Estimates from a network trained on simulations for real and hypothetical materials (not calculations):

- Co7Ta (114) surface (I4/mmm): ML-RPBE adsorption energy of H by RPBE -0.59 eV
- CaSiAs2 (I-42d), calcium hopping between interstitial positions, ion charge: 2, path: the easiest: ML-r2SCAN on a learned potential's paths migration barrier 0.29 eV
- Ti2HfCN2 (Pm): ML-r²SCAN plasma energy in r2SCAN 5.49 eV
- amorphous Al52B35Zr13 oxide: ML-r2SCAN with HSE06's shift (remark: a learned potential made the glass; this method failed a lab check) predicted Tauc gap 5.67 eV
- C2H6BaN8O4 (010) surface (C2/c): ML-r²SCAN surface energy 0.27 J/m2
- Ga2CaN2 (P63/mmc): ML-r²SCAN predicted band gap 1.55 eV
- LuTe3 bilayer: ML-r2SCAN+rVV10 (remark: this method failed a lab check) work of separation 0.391 J/m²
- USb2O6 (11-1) surface (C2/m), from the bulk band edges: ML-HSE06 ionization energy 6.56 eV
- melt-quenched amorphous La-Si-O (cation ratio La:Si = 84:16): ML-r2SCAN+rVV10 (remark: a learned potential made the glass) density 5.85 g/cm³
- Zn2Cd3TeSe4 (322) surface (P1): ML-r2SCAN+rVV10 surface energy 0.45 J/m2
- AgCoIrS4 (Imma): ML-r²SCAN predicted band gap 0.00 eV
- amorphous Ge0.8Y0.2O1.9 on monolayer MoTe2: ML-r2SCAN with hybrid band edges (remark: a learned potential made the glass; this method failed a lab check) electron barrier 0.29 eV
- SrOS (Cmce): ML-r²SCAN static permittivity 9.8
- GaAs1−xSbx (x = 0.5625)–HgxCd1−xSe (x = 0.3125) heterointerface, (110) orientation, at the in-plane lattice constant of AlSb: ML-HSE06+SOC (remark: this method failed a lab check) electron barrier from the first layer into the second -0.32 eV
- ZnMg2B2O6 (C2/m): ML-r2SCAN0 electronic permittivity 2.83
- CrTa8C4Se6S2 (R-3m): ML-r²SCAN shear modulus 52 GPa
- Sn16Ge15P (R3): ML-r²SCAN shear modulus 29.5 GPa
- AgMg (110)/NiSi2 (110) (fluorite type) interface: ML-r2SCAN+rVV10 (remark: this method failed a lab check) work of separation 2.06 J/m²
- Pt2BaS3 (P41212), point defect Li_i: ML-r2SCAN with HSE06 band edges (remark: further charges may be stable) transition level above valence band (+1/0) 2.00 eV
- FePtSb2Te2 (P21): ML-r²SCAN hole mass 0.74 m_e
- CaNaBN2 (I-4m2): ML-r²SCAN shear modulus 20.1 GPa
- YGa2–AlGaN2 (10-10) interface: ML-r2SCAN with HSE06 band edges (remark: this method failed a lab check) electron barrier 1.74 eV
- melt-quenched amorphous Ta-Ba-Nb-O (cation ratio Ta:Ba:Nb = 80:13:7): ML-r²SCAN (remark: a learned potential made the glass) static dielectric constant 18.7
- Ba0.5Pb0.5Hf0.75Sn0.25O3–PbTiO3 heterointerface, (001) orientation, at the in-plane lattice constant of LaScO3: an ML model of a dielectric-dependent hybrid+SOC (remark: this method failed a lab check) hole barrier from the first layer into the second -0.70 eV